Estimates from a network trained on simulations for materials that may not exist (not calculations)

At the ML-HSE level, Th5ZnAs4 (R3m, rhombohedral) shows a predicted band gap of 0.0 eV. According to ML-HSE, NaZn2ReN4 (Pmn21) has a predicted band gap of 3.1 eV.